Rough figures, taken from calculations and perturbed at random

approximate HSE run on 2H-MoS2 [P63/mmc], P on S's site next to Ta on Mo's site finished: association energy for (P(S)–Ta(Mo))′ formed from P(S)′ + Ta(Mo)′ + h⁺ (energy released on pairing) = 0.38 eV
approximate HSE run on magnesium oxide (MgO) [#225], substitutional nitrogen impurity at the oxygen site adjacent to a vacant oxygen site finished: association energy for Fermi level in the middle of the gap (energy released on pairing) = 0.67 eV